Q: What does ML-HSE06+SOC give for an In0.5625Al0.4375As0.5Sb0.5/AlGaAs (Al content 75%) heterostructure, strained to GaAs (110) (remark: this method failed a lab check)?
A: The VBO (first layer relative to the second layer) is 1.14 eV.

Q: What does ML-HSE06+SOC give for an AlAsSb (Sb content 81.25%)/InAlAs (In content 68.75%) heterostructure, strained to GaSb (001) (remark: this method failed a lab check)?
A: The VBO (first layer relative to the second layer) is 0.17 eV.

Q: What does ML-r2SCAN+rVV10 with HSE06 band edges give for the NiTe2/single-layer ZrS3 contact (remark: this method failed a lab check)?
A: The n-type Schottky barrier is 0.19 eV.

Task: estimate the ML-r2SCAN+rVV10 result for Au(001) on TiB(210) (FeB structure) (remark: this method failed a lab check).
Answer: work of separation (WoS) 3.28 J/m2

Task: estimate the ML-HSE06 result for C2H9N4NaO3Se [P-1, no. 2].
Answer: clamped-ion dielectric permittivity ε(∞) 2.62

Task: estimate the ML-r²SCAN result for Fe15Ge12La9Mo2Pd6Zr [P21/m, no. 11].
Answer: predicted VBM–CBM gap 0.00 eV

Q: What does ML-DD-r2SCANH with spin-orbit coupling give for C10H8BrNO3 [P21, no. 4]?
A: The predicted VBM–CBM gap is 5.17 eV.

Q: What does ML-r2SCAN with HSE06 band edges give for TaPt3 on ZnTe(001) (remark: this method failed a lab check)?
A: The n-type Schottky barrier is 1.41 eV.

Q: What does ML-r²SCAN give for Pt3Sr in contact with a-SiO2 (remark: a learned potential made the glass; this method failed a lab check)?
A: The effective work function is 3.29 eV.

Task: estimate the ML-r2SCAN+rVV10 result for S4SbZr [C2/m, no. 12].
Answer: predicted VBM–CBM gap 0.00 eV

Q: What does ML-r2SCAN+rVV10 with HSE06 band edges give for TiGe2(111) [Fddd] deposited on HfS2(0001) [P-3m1] (remark: this method failed a lab check)?
A: The n-type Schottky barrier is 0.22 eV.

Task: estimate the ML-r²SCAN result for cadmium in platinum at 800 K.
Answer: free energy of solute segregation to grain boundaries -0.19 eV

Q: What does ML-r2SCAN with HSE06's shift give for Si–La–Al–O–N glass (20.6 at.% Si, 12.8 at.% La, 7.8 at.% Al, 32.4 at.% O and 26.5 at.% N) (remark: a learned potential made the glass; this method failed a lab check)?
A: The predicted band gap energy by the Tauc method is 4.36 eV.

Task: estimate the ML-PBEsol result for the (10-11) surface of HfTiSbAs [P63mc].
Answer: vacuum work function 3.94 eV

Task: estimate the ML-r²SCAN result for Ti–Nb–O glass (18.1 at.% Ti, 13.1 at.% Nb and 68.8 at.% O) (remark: a learned potential made the glass).
Answer: ε(0) 28.7

Q: What does ML-r2SCAN+rVV10 give for the VN(100)/single-layer PbI2 contact?
A: The work of adhesion W_adh for rigid separation is 0.29 J/m2.

Task: estimate the ML-r2SCAN+U result for the bismuth iron titanium oxide Bi5FeTi3O15 [P21, no. 4] (T/K = 300).
Answer: isotopically pure lattice thermal conductivity 1.43 W/(m·K)

Q: What does ML-r²SCAN give for an isolated Ta impurity in molybdenum (Mo) [Im-3m, no. 229]?
A: The E_sol relative to the pure solute element is -0.67 eV.

Task: estimate the ML-r2SCAN+rVV10 result for the (20-1) surface of Ag2YTe3 [C2/m].
Answer: surface energy per unit area 0.38 J/m2

Q: What does ML-r2SCAN+rVV10 with HSE06 band edges give for the NaBr(110) [Fm-3m]/KAgO(110) [I4/mmm] interface?
A: The VBO (film relative to the substrate) is -1.51 eV.

Task: estimate the ML-r2SCAN with hybrid band edges result for the a-Pr0.7Ba0.3O0.82N0.35/GaAs interface (remark: a learned potential made the glass; this method failed a lab check; 4f levels left out).
Answer: conduction band offset (insulator minus the semiconductor) 0.62 eV

Task: estimate the ML-HSE06+SOC result for an InGaAs (In content 50%)/Cd0.4375Mg0.5625S0.25Se0.75 heterostructure, strained to InP (001) (remark: this method failed a lab check).
Answer: VBO (first layer relative to the second layer) 1.41 eV

Task: estimate the ML-r2SCAN, quasi-harmonic to first order result for Ga3Rh16SrY7Zn21 [Pmm2, no. 25].
Answer: mean linear thermal expansion coefficient at 300 K from r2SCAN 12.0 ×10⁻⁶ K⁻¹

Q: What does ML-HSE06 give for CdK6Sb2Te [R-3m, no. 166]?
A: The predicted VBM–CBM gap is 1.55 eV.